Estimates for ideal, clean interfaces

1. Pm-3m Po(100) on R-3m RbPrSe2(10-11): ML-predicted r²SCAN+rVV10 (remark: this method failed a lab check: work of separation) interface separation energy 0.3 J m-2
2. Pm3̄m Sc₃InN(100)/Fd3̄m YNi₂(100) interface: ML-predicted r²SCAN+rVV10 interface separation energy 2.7 J m-2
3. Pm3̄m YB₆(111)/P6₃/mmc La(0001) interface: ML-predicted r²SCAN+rVV10 interface separation energy 2.2 J m-2
4. Pnma YAlO₃(001)/Fm3̄m Cs₂TeCl₆(110) interface: ML-predicted r²SCAN+rVV10 interface separation energy 0.5 J m-2
5. P42/nmc Nb4O5(201) on P-3m1 Er2O2Se(0001): ML-predicted r²SCAN+rVV10 (remark: this method failed a lab check: work of separation) interface separation energy 2 J m-2
6. Cmcm ScGe(010)/P4₂/nmc ZrO₂(100) interface: ML-predicted r²SCAN+rVV10 (remark: this method failed a lab check: work of separation) interface separation energy 2 J m-2
7. I4/mmm In(101)/P6/mmm NdGa₂(101̄1) interface: ML-predicted r²SCAN+rVV10 interface separation energy 1.6 J m-2
8. I4̄3d Y₂C₃(100)/Pm3̄m UO₃(100) interface: ML-predicted r²SCAN+rVV10 (remark: this method failed a lab check: work of separation) interface separation energy 3 J m-2
9. P3₁21 GaAsO₄(011̄2)/P6₃/mmc MoSe₂(0001) interface: ML-predicted r²SCAN+rVV10 interface separation energy 0.3 J m-2
10. P42/mnm RuO2(100) on Fm-3m KBr(110): ML-predicted r²SCAN+rVV10 (remark: this method failed a lab check: work of separation) interface separation energy 0.4 J m-2
11. P4/mmm FePt(100)/I4₁/amd YSi₂(103) interface: ML-predicted r²SCAN+rVV10 interface separation energy 3.5 J m-2
12. Im3̄m Ta(100)/Cmcm BaPd(010) interface: ML-predicted r²SCAN+rVV10 interface separation energy 2 J m-2
13. Pm3̄m LaPd₃(110)/I4/mcm CuAl₂(110) interface: ML-predicted r²SCAN+rVV10 interface separation energy 3.6 J m-2
14. P4/mmm FePt(001)/I4/m Ga₂Te₅(100) interface: ML-predicted r²SCAN+rVV10 (remark: this method failed a lab check: work of separation) interface separation energy 2.1 J m-2
15. I4/mcm CuAl₂(211)/Fm3̄m ThSe(100) interface: ML-predicted r²SCAN+rVV10 interface separation energy 1.7 J m-2
16. P4̄m2 HgCdTe₂(100) [zincblende (110)]/C2/m HgCdO₂(100) interface: ML-predicted r²SCAN+rVV10 interface separation energy 0.7 J m-2
17. Pnma HfSi(001)/P3̄m1 MgBe₂N₂(0001) interface: ML-predicted r²SCAN+rVV10 (remark: this method failed a lab check: work of separation) interface separation energy 1 J m-2
18. I222 Ag₂BaSnSe₄(001)/Fm3̄m KF(100) interface: ML-predicted r²SCAN+rVV10 interface separation energy 0.2 J m-2
19. Fddd TiGe₂(010)/F4̄3m AlSb(100) interface: ML-predicted r²SCAN+rVV10 (remark: this method failed a lab check: work of separation) interface separation energy 1.4 J m-2
20. C2/m TiO(001)/Cmcm TaB(001) interface: ML-predicted r²SCAN+rVV10 interface separation energy 3 J m-2
21. Fm-3m Cu(110) on P21/c SrBiO3(10-1): ML-predicted r²SCAN+rVV10 (remark: this method failed a lab check: work of separation) interface separation energy 2.1 J m-2
22. P2₁/m NbSe₃(101̄)/P4/mmm K₂PdCl₄(100) interface: ML-predicted r²SCAN+rVV10 (remark: this method failed a lab check: work of separation) interface separation energy 0.2 J m-2
23. P6₃/mmc PtSn(101̄1)/I4/mmm Sr₄As₂O(001) interface: ML-predicted r²SCAN+rVV10 (remark: this method failed a lab check: work of separation) interface separation energy 1.6 J m-2
24. P42/mnm IrO2(110) on P42/mnm MgSb2O6(001): ML-predicted r²SCAN+rVV10 (remark: this method failed a lab check: work of separation) interface separation energy 2 J m-2
25. Fm3̄m Ac(110)/Pnma CaTiO₃(010) interface: ML-predicted r²SCAN+rVV10 (remark: this method failed a lab check: work of separation) interface separation energy 1.9 J m-2
26. P-3m1 Ta2C(0001) on Pm-3m Pd3Sn(111): ML-predicted r²SCAN+rVV10 interface separation energy 4.3 J m-2
27. MoN(101̄1)–Ti(0001) interface: ML-predicted r²SCAN+rVV10 (remark: this method has passed no lab check, and failed one on pairs that react) work of interfacial separation per unit area 5.4 J m-2
28. polar orthorhombic hafnia-type ZrO₂(110)–Y(0001) interface: ML-predicted r²SCAN+rVV10 (remark: this method failed a lab check: a work of adhesion's change between two substrates) work of interfacial separation per unit area 2.4 J m-2
29. P6₃/mmc Ta₄AlC₃(0001)/Cmcm ZrGe₂(010) interface: ML-predicted r²SCAN+rVV10 interface separation energy 4.5 J m-2
30. Pm3̄m LaZn(110)/P4/nmm Ta₂Se(001) interface: ML-predicted r²SCAN+rVV10 interface separation energy 1.1 J m-2
31. Pnnm PtGe₂(110)/P4₂/mnm V₈N(100) interface: ML-predicted r²SCAN+rVV10 interface separation energy 4.6 J m-2
32. C2/m Ga₂O₃(100)/Pnnm FeSe₂(101) interface: ML-predicted r²SCAN+rVV10 interface separation energy 0.4 J m-2